Machine-learning estimates, not calculations

compound  symmetry  system  functional  binding energy for E_F pinned at mid-gap [eV]
HfO2  Pca21  complex of a Sn_Hf substitution and a Be_i interstitial  estimated HSE06  0.27